ML estimates for materials that may not exist (not calculations):

non-crystalline Ge–Sr–O–N (23.7 at.% Ge, 15.2 at.% Sr, 58 at.% O and 3.1 at.% N)
functional: ML-r2SCAN
remark: a learned potential made the glass
energy of formation (E<sub>form</sub>): -2.42 eV atom⁻¹

Ca<sub>2</sub>Na<sub>3</sub>S<sub>6</sub>U in C2/m, #12
functional: ML-r2SCAN
electron effective mass m*: 7.7 m_e

Si9Ge9Pb2O40 in P-1
functional: ML-r2SCAN
hole eff. mass: 4.1 m_e

Pd in Co at 600 K
functional: ML-r2SCAN
free energy of grain boundary segregation: -0.31 eV

Mg<sub>3</sub>Al<sub>2</sub>ZnSiP<sub>6</sub> in Cm
functional: ML-r2SCAN
elastic shear modulus: 38.3 GPa

MoAl5 on AlGaSb2(001)
functional: ML-r2SCAN
specific interfacial energy: 1.18 J m-2

Rb<sub>3</sub>Sc<sub>3</sub>NpS<sub>8</sub> in R-3m, neutral vacancy on the S sublattice, S-rich conditions
functional: ML-r²SCAN+rVV10
formation enthalpy: 4.17 eV

YGe in P213, (111) surface
functional: ML-r2SCAN
surface energy: 1.05 J m-2

Ca2TiCr2O8 in P-1, (100) surface, from the bulk band edges
functional: ML-HSE06
valence band maximum below the vacuum level: 5.71 eV

Sm<sub>4</sub>Y<sub>6</sub>Ni<sub>2</sub>BiPt<sub>3</sub> in I422
functional: ML-r2SCAN
remark: 4f levels left out
predicted band gap E<sub>g</sub>: 0.00 eV

KNaUO<sub>4</sub> in R3, Gd replacing Na
functional: ML-HSE06
remark: further charges may be stable; 4f levels left out
donor level (+/0) above E<sub>v</sub>: 3.33 eV

Gd2O2Te in I4/mmm, (301) surface
functional: ML-r²SCAN+rVV10
valence band maximum below the vacuum level: 3.92 eV